Predictions of a model fitted to DFT for real and hypothetical materials (not first-principles results).

We ran ML-DFT-r2SCAN on Ag₃Cd₆Al(VO₄)₆ [P-1] and found that its total (electronic + ionic) dielectric constant is 12.4. We ran ML-DD-RSH-CAM on Al_Ti in Hf₇TiO₁₆ [P1] (remark: further charges may be stable) and found that its acceptor level (0/-) above Ev is 1.88 eV. We ran ML-DFT-HSE06 on CaHf₅O₁₁ [Cmcm] and found that its optical dielectric constant is 3.82. We ran ML-r²SCAN with HSE06's shift on amorphous SiSbSeS (atomic ratio Si:Sb:Se:S = 24:17:48:11) (remark: a learned potential made the glass; this method failed a lab check) and found that its estimated Eg (Tauc) is 1.74 eV. When GaAs(110) [F-43m] grown on AgInTe₂(110) [I-42d] is calculated with ML-r²SCAN+rVV10 (remark: this method failed a lab check), the work of separation is 0.61 J/m². When amorphous NiHfSiB (atomic ratio Ni:Hf:Si:B = 58:23:9:10) is calculated with ML-DFT-r2SCAN (remark: a learned potential made the glass; the modulus is about 15% above a fully relaxed glass's), the elastic modulus (E) is 134 GPa. We ran ML-DFT-r2SCAN on Nb6GaSi2C3 [P4mm] and found that its heat of formation is -0.54 eV per atom. We ran ML-DFT-r2SCAN on Nb solute in Pt at 650 K and found that its grain boundary segregation free energy is -0.06 eV. When Mn₂CuGeBiO₇ [C2/c] is calculated with ML-r²SCAN+U, the modulus of rigidity is 42.6 GPa. When C₄H₆AgN₃ [I-42d] is calculated with ML-DFT-HSE06, the estimated band gap is 4.46 eV. We ran ML-DFT-HSE06 on Zn₂PdIrS₅ [P1] and found that its estimated band gap is 0.13 eV. We ran ML-DFT-HSE06 on GaGeH3CO3 [P-1] and found that its total (electronic + ionic) dielectric constant is 4.91. We ran ML-r²SCAN with HSE06 band edges on Cu_In in BaCuInS₃ [Pmn2₁] (remark: further charges may be stable) and found that its donor level (+/0) above Ev is 0.16 eV. When TiP₂S₈ [C2/m] is calculated with ML-r²SCAN+rVV10, the average electron effective mass is 1.49 m₀. When the junction between β-Al₀.₂₅In₀.₂₅Ga₁.₅O₃ and β-(AlₓGa₁₋ₓ)₂O₃ (x = 0.625), pseudomorphic on β-Al₁.₅In₀.₅O₃(001) is calculated with an ML model of a dielectric-dependent hybrid with spin–orbit coupling (remark: this method failed a lab check), the valence band offset of the first layer with respect to the second layer is 0.20 eV. We ran ML-HSE06 with spin–orbit coupling on the junction between In₀.₆₈₇₅Al₀.₃₁₂₅As₀.₈₇₅P₀.₁₂₅ and Al₀.₈₁₂₅Ga₀.₁₈₇₅As₀.₄₃₇₅Sb₀.₅₆₂₅, pseudomorphic on InAs₀.₆₈₇₅Sb₀.₃₁₂₅(001) (remark: this method failed a lab check) and found that its valence band offset of the first layer with respect to the second layer is -0.17 eV. When Os(0001) on Ta-terminated TaN(10−12) (tungsten carbide structure) is calculated with ML-r²SCAN+rVV10 (remark: this method failed a lab check), the work of separation is 5.02 J/m². We ran ML-DFT-r2SCAN on Mg₃Ag₂ [I4/mmm] and found that its modulus of rigidity is 28.9 GPa. When the (01-12) surface of LiYCd₂S₄ [P-3m1] is calculated with ML-r²SCAN+rVV10, the surface energy γ is 0.60 J/m². We ran ML-r²SCAN+rVV10 on La₂Rh₁₂P₇ [P-6] and found that its estimated band gap is 0.00 eV. We ran ML-DFT-r2SCAN on Ca3Rh4Zn [I-4] and found that its modulus of rigidity is 32.9 GPa. We ran an ML model of the study of adsorption in HSE06 (starting from r²SCAN's structures) on the (114) surface of La2Pd2Pt2P3 [I-4m2] and found that its fluorine adsorption energy calculated with the HSE06 hybrid functional is -1.46 eV. We ran ML-DFT-HSE06 on the (100) surface of Sr₂Au₂O₅ [P2₁/c] (from the bulk band edges) and found that its ionization potential (IP) is 5.00 eV. We ran ML-r²SCAN+rVV10 with HSE06 band edges on Bi₂Ti₄O₁₁(20-1) [C2/c] deposited on FeF₂(101) [P4₂/mnm] and found that its valence band offset of the film with respect to the substrate is -1.56 eV. We ran an ML model of the study of a defect (r²SCAN, against HSE06's band edges, with one trapped carrier's self-interaction removed) on Sn on Be's site in MgBe2Te3 [Cmc21] (remark: further charges may be stable) and found that its ΔHf of the defect at EF = E_VBM + Eg/2 in its most favorable growth limit is 1.70 eV. We ran ML-DFT-r2SCAN on Al3V3Fe3Sn [F-43m] and found that its modulus of rigidity is 78 GPa. When Au(111) on YTaO4(010) (M′-fergusonite structure) is calculated with ML-r²SCAN+rVV10 (remark: this method failed a lab check), the work of separation is 0.51 J/m². We ran ML-r²SCAN+rVV10 on amorphous WSiH (atomic ratio W:Si:H = 24:47:29, ρ = 2.031 g/cm³) (remark: a learned potential made the glass) and found that its formation energy is 0.20 eV per atom. When Ca₂GeSe₃ [Cm] is calculated with ML-r²SCAN+rVV10, the modulus of rigidity is 30.6 GPa. We ran ML-r²SCAN with HSE06 band edges on a HfCo contact on AlN(000-1) (remark: this method failed a lab check) and found that its Ec − EF at the interface is 2.15 eV. When WB(001) [I4₁/amd] grown on FeAs₂(101) [Pnnm], fit 2 is calculated with ML-r²SCAN+rVV10 (remark: this method failed a lab check), the work of separation is 3.07 J/m². We ran ML-r²SCANh on Sr3W2S9 [R-3c] and found that its total (electronic + ionic) dielectric constant is 16.0.